Approximate values: calculated results with some random noise added.

Here the transition level above valence band (0/-1) for W on Hf's site in monoclinic HfO2 (P21/c) is given by approximate r2SCAN as 4.7 eV.
The transition level above valence band (+2/0) for the (Al_Zn–Al_Zn) defect complex in cubic zinc telluride (F-43m), according to approximate r2SCAN, is about 1.44 eV.
Within the approximate HSE06 approximation, the transition level above valence band (-1/-2) for the (La_Hf–B_Si) defect complex in zircon-type hafnium(IV) silicate takes the value 1.8 eV.
The predicted transition level above valence band (+5/+3) for the (V_O–N_O) defect complex in polar orthorhombic hafnium(IV) oxide (Pca2_1) (remark: N_O–v_O(+5) may not be converged; a level of N_O–v_O may be missing), using approximate r2SCAN, is about 0.31 eV.
Approximate HSE06 transition level above valence band (+2/+1) for an As_B center in zinc-blende boron monoarsenide: about 0.83 eV.
With exchange and correlation described by approximate r2SCAN, the transition level above valence band (+2/+1) for a Be_Al center in corundum (aluminum(III) oxide) is about 0.18 eV.
The transition level above valence band (+5/+3) obtained with approximate r2SCAN for the (F_i–S_O) defect complex in m-hafnium(IV) oxide (remark: S_O–F_i(+5) can rearrange into a lower defect; the host may rearrange around S_O–F_i(+5); S_O–F_i(+5) may not be converged; S_O–F_i(+3) can rearrange into a lower defect; S_O–F_i can rearrange into a lower defect; the host may rearrange around S_O–F_i(+3)) is about 0.63 eV.
When the (N_O–Mg_Zr) defect complex in monoclinic zirconium(IV) oxide (P2_1/c) is treated with approximate PBE0, the transition level above valence band (+2/+1) is about 2.50 eV.
Turning to the (V_O–Nb_Hf) defect complex in baddeleyite-type hafnium(IV) oxide, the approximate r2SCAN transition level above valence band (-1/-2) amounts to about 4.59 eV.
